Formula & Space group & Functional & Remark & Result \\
\hline
TiNbGeC & P-3m1 & ML-r2SCAN & - & maximum Drude plasma frequency 4.96 eV \\
Ba2Ca6Mg & C2/m & ML-r2SCAN & - & wavelength of the dip in R(λ) 450 nm \\
Dy2Si7WO7 & P63/mmc & ML-r²SCAN shifted to the HSE06 gap & 4f levels left out & estimated offset of the absorption onset above the band gap 0.426 eV \\
SeOsSb & F-43m & ML-r2SCAN & - & energy spacing of the two uppermost valence bands 0.000 eV \\
Mo3MnS8 & R3m & ML-r²SCAN+rVV10 & - & log-log slope of magnetic moment versus volume 0.45 \\
Al2BiCl8 & Pca21 & ML-r²SCAN+U+rVV10 & - & θD 152 K \\
Pt6GaP & P4/mmm & ML-r2SCAN & - & spectral extent of optical hyperbolicity 0.000 eV \\
Sr3Lu2P4 & C2/c & ML-r2SCAN & - & energy spacing of the two uppermost valence bands 0.355 eV \\
Sr4BiAsI2 & P2/m & ML-r²SCAN shifted to the HSE06 gap + SOC & - & optical birefringence (λ → ∞) 0.052 \\
C14H9IBr4O2 & P21 & ML-r²SCAN + SOC & - & spin splitting of the conduction band 0.3 meV \\
Mg2Cd3Ga3 & I222 & ML-r2SCAN & - & CIELAB lightness 92.5 \\
MgSc3Al8Zn7In13O44 & C2 & ML-r2SCAN & - & θD 529 K \\